| Crystal | Space group | System | Theory | Remark | Result |
|---|---|---|---|---|---|
| Ta-V-W compound Ta₃V₂W | Cmmm, No. 65 | (010) surface | ML-BEEF-vdW, on RPBE's structures | - | energy of adsorption E_ad of oxygen at the BEEF-vdW level -2.70 eV |
| gold tin bismuth antimonide (Au₄Sn₂BiSb) | I4/mmm, No. 139 | - | ML-DFT-r2SCAN | - | plasma frequency ω_p 8.73 eV |
| strontium copper palladium oxide (SrCuPdO₃) | C2/m, No. 12 | copper–strontium anti-site defect pair, charge: 0 | ML-DFT-r2SCAN | - | swap energy ΔE_swap for two nearby atoms 2.62 eV |
| Pt5Ni4 | I4/mmm | (211) surface | ML-DFT-r2SCAN | - | work function 4.90 eV |
| PaTaVO6 | P-31c | (0001) surface, from the bulk band edges | ML-DFT-HSE06 | - | ionisation energy 4.51 eV |
| (10-10)-oriented CdMg₂SeO₆ surface | R3, No. 146 | - | ML-DFT-r2SCAN | - | surface formation energy 1.23 J m-2 |
| ScSi contact on InGaAs₂(001) | - | - | ML-DFT-r2SCAN | - | interfacial energy -0.30 J m-2 |
| (010)-oriented Cd₃Te₂S surface | Cc, No. 9 | from the bulk band edges | ML-r2SCAN+rVV10 | - | ionisation energy 5.69 eV |
| SnMg₂GeP₄ | I-4, No. 82 | Te_Sn | an ML model of the study of a defect (r2SCAN, against HSE06's band edges, with one trapped carrier's self-interaction removed) | further charges may be stable | mid-gap defect formation energy in the most favourable chemical-potential limit 2.24 eV |
| bismuthyl nitrate (BiO(NO₃)) | Ibca, No. 73 | - | ML-optB86b-vdW | - | estimated electronic band gap 2.49 eV |
| Sc-Mg-Pt compound ScMg₅Pt₆ | Cmmm, No. 65 | (021) surface | ML-DFT-r2SCAN | - | surface formation energy 1.64 J m-2 |
| GaCo2 | Fd-3m | (100) surface | ML-DFT-r2SCAN | - | work function 4.47 eV |
| (CH₄)₂ReI₆ | P4/mnc, No. 128 | - | ML-r2SCAN+rVV10 | - | E_f -0.14 eV atom⁻¹ |
| ML SnSe/Pt(100) | - | - | ML-r2SCAN+rVV10 | - | unrelaxed W_sep 2.66 J m-2 |
| rubidium tin sulfide (Rb₄SnS₄) | P-42₁c, No. 114 | (110) surface | ML-r2SCAN+rVV10 | - | surface formation energy 0.32 J m-2 |
| CaMg4Te5 | I4/mmm | - | ML-r2SCAN+rVV10 | - | E_f -1.15 eV atom⁻¹ |